Crystal & Space group & System & Method & Remark & Result \\
\hline
non-crystalline 54.6MgO–42.3SiO$_2$–3.1Sc$_2$O$_3$ (mol%) & - & - & ML-r²SCAN & a learned potential made the glass & estimated bandgap energy with band tails included 4.27 eV \\
(110)-oriented Au1 Ge2 Te2 surface & C2/c, monoclinic & - & ML-r2SCAN+rVV10 & - & surface energy 0.38 J/m2 \\
Eu1 I1 O1 & P4/nmm, tetragonal & iodine hopping between interstitial positions, path: the easiest & ML-r2SCAN+rVV10 on a learned potential's paths & - & E$_m$ 0.17 eV \\
SiB4P3 & P-43m & (221) surface & ML-r²SCAN & - & surface energy 1.80 J/m2 \\
Hg0.625Zn0.375S0.8125Te0.1875/Zn0.0625Cd0.9375S on Si0.4375Ge0.5625(001) & - & - & ML-HSE06 with spin–orbit coupling & this method failed a lab check & hole barrier from Hg$_{0.625}$Zn$_{0.375}$S$_{0.8125}$Te$_{0.1875}$ into Zn$_{0.0625}$Cd$_{0.9375}$S 0.84 eV \\
tetragonal tungsten disilicide (001)/orthorhombic magnesium tetraboride (100) & - & - & ML-r2SCAN+rVV10 with HSE06 band edges & this method failed a lab check & Schottky barrier Φ$_n$ 1.04 eV \\
As4 Bi6 O20 Zn1 & P1, triclinic & vacancy-mediated oxygen self-diffusion, ion charge: -2, path: the easiest & ML-HSE06 on a learned potential's paths & - & E$_m$ 0.58 eV \\
Ge1 Ru1 Se1 & Pmn2$_1$, orthorhombic & - & ML-r²SCAN & - & average electron effective mass 0.88 m_e \\
Ni1 Si2 Sr1 & Pmmn, orthorhombic & - & ML-r²SCAN & - & estimated band gap 0.00 eV \\
N8 Rh18 Sn11 & P4/mbm, tetragonal & - & ML-r²SCAN & - & formation energy per atom -0.21 eV/atom \\
non-crystalline Ge$_{37}$In$_{10}$Te$_{39}$Se$_{14}$ & - & - & ML-r2SCAN with HSE06's shift & a learned potential made the glass; this method failed a lab check & estimated Tauc optical gap 0.48 eV \\
SrZrBr$_6$ bilayer & - & - & ML-r2SCAN+rVV10 & this method failed a lab check & interfacial work of separation 0.221 J/m2 \\
Ni7H7Br2NdO8 & P-1 & - & ML-HSE & 4f levels left out & estimated band gap 3.17 eV \\
GaAs0.8125P0.1875/ZnSe on Ge(110) & - & - & ML-HSE06 with spin–orbit coupling & this method failed a lab check & hole barrier from GaAs$_{0.8125}$P$_{0.1875}$ into ZnSe 0.90 eV \\
Ge1 In1 Sr1 Zn2 & I4mm, tetragonal & - & ML-r²SCAN & - & bulk elastic modulus 57 GPa \\
non-crystalline Ge$_{51}$Te$_{43}$Se$_6$ & - & - & ML-r2SCAN+D3 & a learned potential made the glass & estimated energy gap excluding band tails 1.02 eV \\
amorphous Si$_{0.9}$Nd$_{0.1}$O$_{1.95}$ deposited on 4H-SiC & - & - & ML-r2SCAN with hybrid band edges & a learned potential made the glass; this method failed a lab check; 4f levels left out & conduction band offset (Si$_{0.9}$Nd$_{0.1}$O$_{1.95}$ relative to 4H-SiC) 2.73 eV \\
a-Fe$_{73}$B$_{12}$Zr$_{15}$ & - & - & ML-r²SCAN & a learned potential made the glass & density (d) 7.29 g/cc \\
NbPO5 & Ima2 & - & ML-r²SCAN & - & estimated band gap 3.16 eV \\
body-centered cubic tantalum(110)/4H silicon carbide (10$\bar{1}$0), lattice match 3 & - & - & ML-r2SCAN+rVV10 with HSE06 band edges & this method failed a lab check & Schottky barrier Φ$_n$ 1.46 eV \\
tetragonal lanthanum copper oxyselenide (101) deposited on rhombohedral ZnPtF$_6$(01$\bar{1}$2), lattice match 2 & - & - & ML-r2SCAN+rVV10 with HSE06 band edges & - & hole barrier from LaCuOSe into ZnPtF$_6$ 3.31 eV \\
Ru8BeSn23 & C2/m & - & ML-r²SCAN & - & formation energy per atom -0.12 eV/atom \\
amorphous Zn56In39Ga5 oxide & - & - & ML-r2SCAN+rVV10 & a learned potential made the glass & elastic modulus 100 GPa \\
Mn3Cu4Pt & C2/c & - & ML-r²SCAN & - & plasma frequency 3.49 eV \\